Estimated by a model fitted to DFT

tetragonal TiAlN2(001) [rock salt (100)]/rhombohedral B6P(10-11) stack by ML-estimated r2SCAN+rVV10 (remark: this method failed a lab check: work of separation) -> ideal work of separation 2.37 J/m2
P4/mmm MnGa(001) on Pnma Cr3C2(100) by ML-estimated r2SCAN+rVV10 -> ideal work of separation 5.16 J/m2
tetragonal Y2BiO2(001)/C15 PrMg2(100) stack by ML-estimated r2SCAN+rVV10 -> ideal work of separation 2.15 J/m2
tetragonal MnPd(110)/cubic Nb3Sn(110) stack by ML-estimated r2SCAN+rVV10 -> ideal work of separation 3.61 J/m2